Surrogate-model predictions

rhombohedral LaAlO3, Ga-on-O substitution paired with a single Sc atom replacing La at nearest-neighbour distance | surrogate HSE06 (remark: shallow levels aren't counted) | +3/+1 thermodynamic level (from VBM): 2.67 eV
rutile GeO2, nearest-neighbour pair of O on the Ge sublattice and the Zn_Ge substitutional defect | surrogate HSE06 | complex binding energy for total charge +1: 1.87 eV
Si3N4 (space group P63/m), Hf migration by the interstitial mechanism, β-phase, charge +1 | estimated HSE06 | activation energy for migration: 0.99 eV
anatase TiO2, As-on-O substitution as a nearest neighbour of one Nb atom in place of a host Ti atom | ML-estimated HSE06 (remark: shallow levels aren't counted) | E_C − ε(+2/0): 1.27 eV
Hf0.5Zr0.5O2 in hafnia's polar orthorhombic form, with Hf and Zr in alternate (001) planes, one O atom in an interstitial position and the Co_i defect side by side | ML-predicted HSE06 (remark: shallow levels aren't counted) | ε(-1/-2) measured down from the conduction band edge: 1.12 eV
cubic diamond (C), first-neighbour pair formed by Be substituting for C and one O atom in an interstitial position | estimated HSE06 | pair binding energy (Be_C(-2) + O_i(0) → Be_C–O_i(-2)): 0.71 eV
2H-MoS2 (space group P63/mmc), Se_S substitutional defect directly beside Ge at a site normally held by Mo | surrogate HSE06 | energy released by the reaction Ge_Mo(0) + Se_S(0) → Ge_Mo–Se_S(0): -0.05 eV
Si (space group Fd-3m), boron migration by the interstitial mechanism, diamond-cubic, charge 0 | ML-predicted r2SCAN | diffusion barrier: 0.71 eV